Estimates from a network trained on simulations for known or invented materials (not first-principles results):

## Al<sub>2</sub>Zn<sub>12</sub>Ga<sub>4</sub>Se<sub>14</sub>S<sub>7</sub> (#19), aluminum self-interstitial, growth conditions most conducive to defect formation
ML-r2SCAN with HSE06 band edges results
remark: further charges may be stable
E<sub>f</sub>(q = 0, E<sub>F</sub> = E<sub>VBM</sub>): 4.25 eV

## CuInGeSe<sub>4</sub> (#82), yttrium substitutional on indium, growth conditions most conducive to defect formation
ML-r2SCAN+rVV10 with HSE06 band edges results
remark: further charges may be stable
E<sub>f</sub>(q = 0, E<sub>F</sub> = E<sub>VBM</sub>): 1.33 eV

## CaMgGe (#62), aluminum substitutional on magnesium, growth conditions most conducive to defect formation
ML-r2SCAN with HSE06 band edges results
remark: further charges may be stable
E<sub>f</sub>(q = 0, E<sub>F</sub> = E<sub>VBM</sub>): 0.39 eV

## Ba3(BO3)As (P63/mmc), Fe on Ba's site, in the growth that favours it most
ML-r2SCAN with HSE06 band edges results
remark: further charges may be stable
E<sub>f</sub>(q = 0, E<sub>F</sub> = E<sub>VBM</sub>): 2.56 eV

## ordered ZnTe<sub>0.8</sub>S<sub>0.2</sub> (#44), gallium substitutional on sulfur, growth conditions most conducive to defect formation
ML-r2SCAN+rVV10 with HSE06 band edges results
remark: further charges may be stable
E<sub>f</sub>(q = 0, E<sub>F</sub> = E<sub>VBM</sub>): 1.97 eV

## Sr2InNbO6 (P21/c), Er on In's site, in the growth that favours it most
ML-r2SCAN with HSE06 band edges results
remark: further charges may be stable
E<sub>f</sub>(q = 0, E<sub>F</sub> = E<sub>VBM</sub>): 0.21 eV

## Lu2Pt2O7 (Fd-3m), Pt vacancy, in the growth that favours it most
ML-r2SCAN with HSE06 band edges results
remark: further charges may be stable
E<sub>f</sub>(q = 0, E<sub>F</sub> = E<sub>VBM</sub>): 6.63 eV

## aluminum phosphate (AlPO<sub>4</sub>) (#152), fluorine substitutional on oxygen, growth conditions most conducive to defect formation
ML-r2SCAN with HSE06 band edges results
remark: further charges may be stable
E<sub>f</sub>(q = 0, E<sub>F</sub> = E<sub>VBM</sub>): 2.42 eV

## Ba8Sc10O5(BO3)12 (P-1), O vacancy, in the growth that favours it most
ML-r2SCAN with HSE06 band edges results
remark: further charges may be stable
E<sub>f</sub>(q = 0, E<sub>F</sub> = E<sub>VBM</sub>): 2.04 eV

## potassium strontium carbonate fluoride (KSr(CO<sub>3</sub>)F) (#187), fluorine vacancy, growth conditions most conducive to defect formation
ML-r2SCAN with HSE06 band edges results
remark: further charges may be stable
E<sub>f</sub>(q = 0, E<sub>F</sub> = E<sub>VBM</sub>): 1.47 eV

## CaGa<sub>4</sub>S<sub>7</sub> (#16), fluorine substitutional on sulfur, growth conditions most conducive to defect formation
ML-r2SCAN with HSE06 band edges results
remark: further charges may be stable
E<sub>f</sub>(q = 0, E<sub>F</sub> = E<sub>VBM</sub>): 1.82 eV

## titanium dioxide (TiO<sub>2</sub>) (#14), carbon substitutional on oxygen, growth conditions most conducive to defect formation
ML-r2SCAN with HSE06 band edges results
remark: further charges may be stable
E<sub>f</sub>(q = 0, E<sub>F</sub> = E<sub>VBM</sub>): 5.03 eV

## CuScHf<sub>3</sub>Ge<sub>4</sub>Se<sub>12</sub> (#4), selenium vacancy, growth conditions most conducive to defect formation
ML-r2SCAN+rVV10 with HSE06 band edges results
remark: further charges may be stable
E<sub>f</sub>(q = 0, E<sub>F</sub> = E<sub>VBM</sub>): 2.26 eV

## ScAgTe<sub>2</sub> (#113), nitrogen substitutional on tellurium, growth conditions most conducive to defect formation
ML-r2SCAN+rVV10 with HSE06 band edges results
remark: further charges may be stable
E<sub>f</sub>(q = 0, E<sub>F</sub> = E<sub>VBM</sub>): 2.09 eV

## ScSe<sub>2</sub> (#12), sulfur substitutional on selenium, growth conditions most conducive to defect formation
ML-r2SCAN with HSE06 band edges results
remark: further charges may be stable
E<sub>f</sub>(q = 0, E<sub>F</sub> = E<sub>VBM</sub>): 0.12 eV

## Sr<sub>2</sub>GaAlSe<sub>5</sub> (#36), fluorine substitutional on selenium, growth conditions most conducive to defect formation
ML-r2SCAN+rVV10 with HSE06 band edges results
remark: further charges may be stable
E<sub>f</sub>(q = 0, E<sub>F</sub> = E<sub>VBM</sub>): 1.90 eV

## K<sub>12</sub>Na<sub>4</sub>Ti<sub>3</sub>Sn<sub>9</sub>Se<sub>24</sub>S<sub>8</sub> (#156), selenium vacancy, growth conditions most conducive to defect formation
ML-r2SCAN+rVV10 with HSE06 band edges results
remark: further charges may be stable
E<sub>f</sub>(q = 0, E<sub>F</sub> = E<sub>VBM</sub>): 0.79 eV

## Rb<sub>2</sub>PdTe<sub>3</sub>O<sub>12</sub> (#166), tellurium vacancy, growth conditions most conducive to defect formation
ML-r2SCAN with HSE06 band edges results
remark: further charges may be stable
E<sub>f</sub>(q = 0, E<sub>F</sub> = E<sub>VBM</sub>): 7.65 eV

## zinc metagermanate (ZnGeO<sub>3</sub>) (#161), lithium substitutional on zinc, growth conditions most conducive to defect formation
ML-r2SCAN with HSE06 band edges results
remark: further charges may be stable
E<sub>f</sub>(q = 0, E<sub>F</sub> = E<sub>VBM</sub>): 1.87 eV

## Fe<sub>3</sub>Al<sub>2</sub>Si<sub>3</sub> (#2), carbon substitutional on silicon, growth conditions most conducive to defect formation
ML-r2SCAN with HSE06 band edges results
remark: further charges may be stable
E<sub>f</sub>(q = 0, E<sub>F</sub> = E<sub>VBM</sub>): 2.93 eV

## Sc2O3 (Ia-3), O vacancy, in the growth that favours it most
ML-r2SCAN with HSE06 band edges results
remark: further charges may be stable
E<sub>f</sub>(q = 0, E<sub>F</sub> = E<sub>VBM</sub>): 0.67 eV

## Cu2ZnGeSe4 (I-42m), Zn on Cu's site, in the growth that favours it most
ML-r2SCAN with HSE06 band edges results
remark: further charges may be stable
E<sub>f</sub>(q = 0, E<sub>F</sub> = E<sub>VBM</sub>): 0.77 eV

## Bi10Mo3O24 (C2), interstitial H, in the growth that favours it most
ML-r2SCAN with HSE06 band edges results
remark: further charges may be stable
E<sub>f</sub>(q = 0, E<sub>F</sub> = E<sub>VBM</sub>): 1.08 eV

## ordered MoSe<sub>0.5</sub>S<sub>1.5</sub> (#156), hydrogen at an interstitial site, growth conditions most conducive to defect formation
ML-r2SCAN+rVV10 with HSE06 band edges results
remark: further charges may be stable
E<sub>f</sub>(q = 0, E<sub>F</sub> = E<sub>VBM</sub>): 2.08 eV